Estimates, from a fitted model

IIRC the ML-estimated hardness of Zr2Tm2O7 is around 1188 HV.